Calculated results with some random noise added

Task: estimate the approximate hybrid DFT (HSE06) result for a pair made of a H interstitial and a Nb-for-Hf substitution in m-HfO₂.
Answer: binding energy of the complex (positive means attraction) for Nb_{Hf}⁰ + Hᵢ¹⁻ ⇌ (Nb_{Hf}-Hᵢ)¹⁻ 0.58 eV

Q: What does approximate hybrid DFT (HSE06) give for a pair made of a vacant B site and a C-for-B substitution in cubic BN?
A: The binding energy of the complex (positive means attraction) for neutral defects is 4.19 eV.

Q: What does approximate hybrid DFT (HSE06) give for a pair made of a Ga-on-As antisite defect and a Cu-for-Ga substitution in ZB GaAs (remark: Cu_Ga–Ga_As can rearrange into a lower defect)?
A: The binding energy of the complex (positive means attraction) for neutral defects is 1.39 eV.

Q: What does approximate hybrid DFT (HSE06) give for a pair made of a P-on-In antisite defect and a Cd-for-In substitution in zinc-blende InP in F4̄3m, No. 216?
A: The binding energy of the complex (positive means attraction) for Cd_{In}¹⁻ + P_{In}¹⁺ ⇌ (Cd_{In}-P_{In})⁰ is 0.28 eV.

Task: estimate the approximate hybrid DFT (HSE06) result for Sr on La's site next to Y on La's site in hexagonal La2O3 in P-3m1 (remark: the host may rearrange around Sr_La–Y_La(+1)).
Answer: binding energy of the complex (positive means attraction) for Sr_{La}⁰ + Y_{La}¹⁺ ⇌ (Sr_{La}-Y_{La})¹⁺ 0.06 eV

Task: estimate the approximate hybrid DFT (HSE06) result for F on O's site next to Hf on Y's site in cubic Y2O3 in Ia-3.
Answer: binding energy of the complex (positive means attraction) for F_{O}¹⁻ + Hf_{Y}⁰ ⇌ (F_{O}-Hf_{Y})¹⁻ 0.22 eV

Task: estimate the approximate hybrid DFT (HSE06) result for a pair made of a Li-for-Ga substitution and a Ca-for-Ga substitution in α-GaN (remark: the host may rearrange around Ca_Ga–Li_Ga(+1)).
Answer: binding energy of the complex (positive means attraction) for p-type limit, E_F = E_v 1.86 eV

Q: What does approximate hybrid DFT (HSE06) give for a vacancy of W next to interstitial H in 2H-WSe2 in P63/mmc?
A: The binding energy of the complex (positive means attraction) for p-type limit, E_F = E_v is 0.77 eV.

Q: What does approximate hybrid DFT (HSE06) give for a pair made of a Cu interstitial and Sn on a lattice site in c-Si?
A: The binding energy of the complex (positive means attraction) for E_F = E_v + E_g/2 is -0.2 eV.

Q: What does approximate hybrid DFT (HSE06) give for a pair made of a Mg-for-Al substitution and a Li-for-Al substitution in wurtzite AlN?
A: The binding energy of the complex (positive means attraction) for neutral defects is 1.15 eV.

Q: What does approximate hybrid DFT (HSE06) give for a pair made of a H interstitial and a vacant Al site in rhombohedral perovskite LaAlO₃ (remark: the host may rearrange around v_Al–H_i(0))?
A: The binding energy of the complex (positive means attraction) for neutral defects is 6.43 eV.

Q: What does approximate hybrid DFT (HSE06) give for a pair made of Mg on a lattice site and B on a lattice site in diamond (C)?
A: The binding energy of the complex (positive means attraction) for B_{C}¹⁻ + Mg_{C}⁰ ⇌ (B_{C}-Mg_{C})¹⁻ is 1.17 eV.

Q: What does approximate hybrid DFT (HSE06) give for a pair made of a Ti-for-Si substitution and a Be-for-Si substitution in 4H-SiC in P6₃mc, No. 186?
A: The binding energy of the complex (positive means attraction) for p-type limit, E_F = E_v is 0.07 eV.

Q: What does approximate hybrid DFT (HSE06) give for Hf on Zr's site next to Nb on Zr's site in monoclinic ZrO2 in P21/c?
A: The binding energy of the complex (positive means attraction) for Hf_{Zr}⁰ + Nb_{Zr}¹⁺ ⇌ (Hf_{Zr}-Nb_{Zr})¹⁺ is 0.14 eV.

Task: estimate the approximate hybrid DFT (HSE06) result for Al on Mg's site next to B on Mg's site in MgO in Fm-3m (remark: Al_Mg–B_Mg can rearrange into a lower defect).
Answer: binding energy of the complex (positive means attraction) for Al_{Mg}¹⁺ + B_{Mg}¹⁺ ⇌ (Al_{Mg}-B_{Mg})²⁺ -0.36 eV

Q: What does approximate hybrid DFT (HSE06) give for a pair made of a N-for-O substitution and a F-for-O substitution in wurtzite ZnO?
A: The binding energy of the complex (positive means attraction) for F_{O}¹⁺ + N_{O}⁰ ⇌ (F_{O}-N_{O})¹⁺ is 0.54 eV.